Surrogate-model predictions

| Crystal | Method | Remark | Work of separation W_sep [J m-2] |
|---|---|---|---|
| film of CoF2 (101) on rhombohedral MoS2 (0001) | ML-predicted r²SCAN+rVV10 | - | 0.33 |
| I4/mmm Ba2SnO4(001) on R-3m RbYS2(0001) | ML-predicted r²SCAN+rVV10 | - | 0.21 |
| Fm-3m Al(110) on Pm-3m YPd3(110) | ML-predicted r²SCAN+rVV10 | - | 4.33 |
| film of SrGa4 (103) on YZn (111) | ML-predicted r²SCAN+rVV10 | - | 2.01 |
| Ir (001)/B-terminated aluminium diboride-type ScB2 (0001) stack | ML-predicted r²SCAN+rVV10 | this method has passed no lab check, and failed one on pairs that react | 5.89 |
| film of Cu (100) on KLuS2 (0001) | ML-predicted r²SCAN+rVV10 | this method failed a lab check: work of separation | 0.41 |
| Ru (0001)/CrB-type NbB (111) stack | ML-predicted r²SCAN+rVV10 | this method has passed no lab check, and failed one on pairs that react | 5.29 |
| P63/mmc Ti(0001) on P63/mmc Mg(10-10) | ML-predicted r²SCAN+rVV10 | - | 2.45 |
| Be (0001)/orthorhombic perovskite-type NaTaO3 (120) stack | ML-predicted r²SCAN+rVV10 | this method failed a lab check: a work of adhesion's change between two substrates | 0.7 |
| film of HfB2 (11-20) on TaVO5 (101) | ML-predicted r²SCAN+rVV10 | this method failed a lab check: work of separation | 1.79 |
| film of Ti3AlC (111) on TaP (101) | ML-predicted r²SCAN+rVV10 | - | 3.93 |
| R-3m Ti5Al2C3(0001) on P-3m1 Co2AlSi2(11-20) | ML-predicted r²SCAN+rVV10 | - | 4.27 |